At the ML-r2SCAN level, KNaZn2B2O6 [R3m] shows a highest phonon frequency ω_max of 1407 cm-1. At the ML-r2SCAN level, Bi14Mo5O36 [C2] shows a highest phonon frequency ω_max of 937 cm-1. According to ML-r2SCAN, KBa(CO3)F [P-6c2] has a highest phonon frequency ω_max of 1491 cm-1. According to ML-r2SCAN, Fe13Pd3 [P2] has a highest phonon frequency ω_max of 304 cm-1. At the ML-r²SCAN+rVV10 level, BiAsO3 [P21/c] shows a highest phonon frequency ω_max of 763 cm-1. According to ML-r2SCAN, Sr3Ca2Si2N6 [C2/c] has a highest phonon frequency ω_max of 919 cm-1. According to ML-r²SCAN+U, Pb2MnTeO6 [Fm-3m] has a highest phonon frequency ω_max of 737 cm-1. According to ML-r2SCAN, CuAuSb [I4/mmm] has a highest phonon frequency ω_max of 173 cm-1. At the ML-r2SCAN level, Mn3GeCo [Pm-3m] shows a highest phonon frequency ω_max of 289 cm-1. According to ML-r²SCAN+rVV10, BiRuF7 [Pnma] has a highest phonon frequency ω_max of 675 cm-1. At the ML-r2SCAN level, DyPtPb [P31] shows a highest phonon frequency ω_max of 150 cm-1. According to ML-r2SCAN, Ca6RuO8 [Fm-3m] has a highest phonon frequency ω_max of 586 cm-1. According to ML-r²SCAN+U, manganese(II) arsenate (Mn3(AsO4)2) [P2_1/c] has a highest phonon frequency ω_max of 905 cm-1. At the ML-r²SCAN+rVV10 level, LiPrTe2 [Fd-3m] shows a highest phonon frequency ω_max of 245 cm-1. At the ML-r²SCAN+U level, SrVCrO6 [P1] shows a highest phonon frequency ω_max of 953 cm-1. According to ML-r2SCAN, PdCo4Al5 [P4/mmm] has a highest phonon frequency ω_max of 424 cm-1.